Formula, Theory, Remark, ΔVT [V]
amorphous SiO2/HfO2 with an oxide layer of 75% Pm and 25% U, ML-DFT (r2SCAN), a learned potential made the glass; this method failed a lab check; the HfO2 is largely crystalline, -0.37